Task: estimate the ML-r²SCAN result for trigonal MgHfAu$_{2}$Si$_{2}$ (space group P$\bar{3}$m1).
Answer: reflectance (633 nm) 50.5 %

Task: estimate the ML-r²SCAN result for CaBaPd2P2 (space group P-3m1).
Answer: reflectance (633 nm) 47.9 %

Task: estimate the ML-r²SCAN result for orthorhombic Ca$_{2}$Zn$_{5}$Au (space group Cmcm).
Answer: reflectance (633 nm) 74.8 %

Q: What does ML-r²SCAN give for Y2Ta4IrRh (space group I4/mmm)?
A: The reflectance (633 nm) is 56.2 %.

Task: estimate the ML-r²SCAN result for tetragonal Y$_{3}$LaRu$_{4}$ (space group P4/mmm).
Answer: reflectance (633 nm) 47.9 %

Task: estimate the ML-r²SCAN result for Ag4Zn3Al (space group P4/mmm).
Answer: reflectance (633 nm) 65.7 %

Task: estimate the ML-r²SCAN result for VNbGe2 (space group P4/mmm).
Answer: reflectance (633 nm) 53.2 %

Task: estimate the ML-r²SCAN result for PdAg2Ga8 (space group C2/m).
Answer: reflectance (633 nm) 75.6 %